# Properties predicted by machine learning

cubic GaZnScBa9 (I-43m) by ML-r2SCAN meta-GGA -> estimated bandgap 0.00 eV
cubic AlInAgLa (F-43m) by ML-r2SCAN meta-GGA -> estimated bandgap 0.00 eV